Rough figures, taken from calculations and perturbed at random.

Density functional theory with approximate HSE06 puts the association energy (Fermi energy at mid-gap, > 0 is attractive) for a complex of a substitutional bismuth dopant and a substitutional germanium dopant in diamond cubic Si (Fd-3m) at -0.01 eV.
The approximate r2SCAN+rVV10 with HSE06 band edges value of the valence band lineup (BaTe2 measured from MnTe) for BaTe2 (101) (I4/mcm) on top of MnTe (10-10) (P6_3/mmc) is about 0.17 eV.
For N on O's site next to Ti on In's site in bixbyite In2O3 (Ia-3) (remark: N_O–Ti_In(+5) may not be converged), the metastable charge-state transition level (+5/+4) referenced to the VBM at the approximate HSE06 level of theory is 0.5 eV.
The approximate r²SCAN functional places the vacancy formation energy for Mo migration by the vacancy mechanism in Al (Fm-3m, fcc, on Al's site, paired with a vacancy of Al) at about 0.85 eV.
The approximate HSE06 with spin–orbit coupling prediction for the conduction band lineup (GaAs0.5Sb0.5 measured from Al0.0625Ga0.9375As0.1875Sb0.8125) of the Al0.0625Ga0.9375As0.1875Sb0.8125/GaAs0.5Sb0.5 heterojunction grown on In0.5Al0.5As(110) is -0.4 eV.
The approximate HSE06 number for the association energy (Fermi energy at the conduction band edge, > 0 is attractive) of a complex of a substitutional arsenic impurity at the silicon site and a substitutional phosphorus impurity at the germanium site in zinc blende SiGe (ordered arrangement of the alloy atoms) (remark: As_Si–P_Ge can rearrange into a lower defect) is about 0.72 eV.
For Fe-doped hcp-Co at 500 K, the approximate r²SCAN grain-boundary segregation free energy ΔG_seg is about -0.31 eV.
We consider the InSb/In0.75Ga0.25Sb heterojunction grown on InSb(001) (remark: a layer has next to no gap), for which the approximate HSE06 with spin–orbit coupling valence band lineup (InSb measured from In0.75Ga0.25Sb) is about 0.01 eV.
Approximate HSE06 predicts the transfer energy from bulk Si to bulk Si0.5Ge0.5 for the Si0.5Ge0.5/Si(111) heterojunction with F incorporated interstitially at the interface (1.95×10¹⁴/cm²) (remark: the alloy is an ordered stand-in) to be -0.12 eV.
Applied to a complex of a substitutional tantalum impurity at the tungsten site and a vacant selenium site in 2H-WSe2 (P6_3/mmc), approximate HSE06 gives the association energy (Fermi energy at mid-gap, > 0 is attractive) as 0.32 eV.
The approximate HSE06 value of the association energy (neutral defects, > 0 is attractive) for a complex of an interstitial fluorine atom and an interstitial oxygen atom in zinc blende SiGe (ordered arrangement of the alloy atoms) (remark: F_i can rearrange into a lower defect) is 0.9 eV.
